{"formula": "tetragonal Al₆Au₂Ba₃Hf₆Nb₃(001)", "sg": "P4/mmm", "xc": "ML-r2SCAN+rVV10", "surface energy [J/m²]": 0.31}
{"formula": "tetragonal O₈PaV₄(001)", "sg": "I4/m", "xc": "ML-r2SCAN", "surface energy [J/m²]": 1.22}
{"formula": "orthorhombic Ge₅In₁₅La₆Ni₂Ta₈(121)", "sg": "Pbam", "xc": "ML-r2SCAN", "surface energy [J/m²]": 1.30}
{"formula": "orthorhombic AgC₂N₃(101)", "sg": "Pnma", "xc": "ML-r2SCAN", "surface energy [J/m²]": 0.16}